Estimates from a network trained on simulations for real and hypothetical materials (not first-principles results)

ML-r2SCAN+rVV10 with HSE06 band edges run on indium antimonide (P63mc), tin incorporated on the antimony sublattice (remark: further charges may be stable) finished: (0/-) defect level above the top of the valence band = 0.02 eV
ML-r2SCAN with HSE06 band edges run on HfSn on Ge(110) (remark: this method failed a lab check) finished: electron Schottky barrier = 0.49 eV
ML-RPBE run on Cu6Ga5 (C2/c), (112) slab finished: electron work function = 4.34 eV
ML-r²SCAN run on Pb4GaBi2 (P1) finished: ωp = 3.44 eV
ML-r2SCAN+rVV10 run on W–Ba–Al–Nb–O glass (11.6 at.% W, 9.3 at.% Ba, 7.6 at.% Al, 4.6 at.% Nb and 66.9 at.% O) (remark: a learned potential made the glass) finished: energy of formation from the elements = -2.82 eV atom⁻¹
ML-r2SCAN+rVV10 run on bilayer SrI2 (remark: this method failed a lab check) finished: work of separation = 0.180 J/m²
ML-r2SCAN+rVV10 run on Zr–Ta–Si–O glass (13.7 at.% Zr, 13.1 at.% Ta, 4.4 at.% Si and 68.8 at.% O) (remark: a learned potential made the glass) finished: E = 102 GPa
ML-r²SCAN run on RhCrO4 (Cmmm) finished: ωp = 2.30 eV